Estimates for ideal, clean interfaces

osmium dioxide (110) covered by antimony(0001) / ML-predicted r2SCAN+rVV10 (remark: this method has passed no lab check, and failed one on pairs that react) / work of separation 1 J/m²
cubic AuZn(110)/cubic zinc selenide (100) interface / ML-predicted r2SCAN+rVV10 (remark: this method failed a lab check: work of separation) / work of separation 1 J/m²
tetragonal magnesium fluoride (101)/orthorhombic aluminum tetraoxycarbide (010) interface / ML-predicted r2SCAN+rVV10 / work of separation 1.3 J/m²
bcc tungsten(100)/tetragonal tungsten disilicide (001) interface / ML-predicted r2SCAN+rVV10 / work of separation 6.2 J/m²